| crystal | functional | grain boundary segregation free energy [eV] |
|---|---|---|
| Pd(Au) alloy at 400 K | ML-r²SCAN | -0.18 |
| Pt(Nb) alloy at 600 K | ML-r²SCAN | -0.07 |
| Ca in Cu at 650 K | ML-r²SCAN | -1.36 |
| Ru(Zr) alloy at 800 K | ML-r²SCAN | -0.61 |
| Rh(Pd) alloy at 800 K | ML-r²SCAN | -0.24 |
| Cu(Sc) alloy at 500 K | ML-r²SCAN | -0.84 |
| Rh(Ta) alloy at 600 K | ML-r²SCAN | -0.19 |
| Al(Pt) alloy at 750 K | ML-r²SCAN | -0.56 |
| Cu(Be) alloy at 800 K | ML-r²SCAN | -0.40 |
| Ru(Sr) alloy at 800 K | ML-r²SCAN | -1.65 |
| Ru(V) alloy at 550 K | ML-r²SCAN | -0.18 |
| Pt(Zn) alloy at 400 K | ML-r²SCAN | -0.01 |
| Ag(Ba) alloy at 600 K | ML-r²SCAN | -1.36 |
| Ni(Mn) alloy at 850 K | ML-r²SCAN | -0.21 |
| Ir(Au) alloy at 550 K | ML-r²SCAN | -0.71 |
| Cu(Au) alloy at 400 K | ML-r²SCAN | -0.34 |